Estimates, from a fitted model

For each compound: ML-estimated refractive index n; ML-estimated Debye θ [K]; ML-estimated band gap [eV]
trifluoroarsine (AsF3) | 1.5 186 6.23
LiSc(CO3)2 | 1.7 572 5.85
HfBr2O6F2 | 1.8 241 4.71
Nb0.6Ta0.4BiO4 | 2.5 325 2.87
Sr2Fe4GeO10 | 2.1 423 2.29
AgSeCl5 | 2.1 148 2.79
BaBr2(H2S)2 | 1.8 173 4.82
Rb2V2CuAs2O12 | 1.9 328 2.22
V2ScLi3O8 | 1.9 519 3.34
Na2Mg2Cr3O12 | 1.9 440 2.41
HoAs2F6NO6 | 1.5 246 5.12
P2_1/c AlZnSiHO5 | 1.7 621 6.45
Zn1.824Cd0.096Ti1.04O4 | 2.2 495 3.37
Nb2Cu2O7 | 2.2 396 2.49
Yb(HO)3 | 1.8 417 4.41
CsGdS2O8 | 1.6 300 6.53